According to ML-r2SCAN+rVV10, AlZnHfTaOx glass (Al:Zn:Hf:Ta = 40:30:19:11) (remark: a learned potential made the glass) has a ρ of 6.05 g/cc.
According to ML-r2SCAN+rVV10, Si-Y-O-N glass (cation ratio Si:Y = 61:39, N/(N+O) = 0.32) (remark: a learned potential made the glass) has a ρ of 3.81 g/cc.